All values below are estimates from a machine-learned model of what the named method would give, not calculations or measurements. Some random noise has been added.

Applied to a complex of one vacancy and four Al on adjoining lattice sites in diamond-cubic Ge (Fd-3m) (remark: all defects neutral), estimated HSE06 gives the cumulative binding energy as 2.0 eV.
Note that the estimated HSE06 binding energy (positive if they attract) (between neutral defects) for Zr in an interstitial position paired with substitutional Cu in diamond cubic Si is about 2.6 eV.
With the estimated r2SCAN+rVV10 functional, the relaxed work of separation (impurity left on the energetically preferred surface) for FeSi-type RhSi(001) coated with W(110), with N at 3.4 atoms per nm² at the boundary (remark: this method has passed no lab check, and failed one on pairs that react) works out to 2.9 J m-2.
Method: estimated HSE06; property: incremental binding energy (separate cluster and interstitial minus the combined complex, all neutral); structure: a vacancy decorated with one N on adjacent substitutional sites in diamond cubic Si (Fd-3m) with the Ru_i defect attached; value: 3.7 eV.
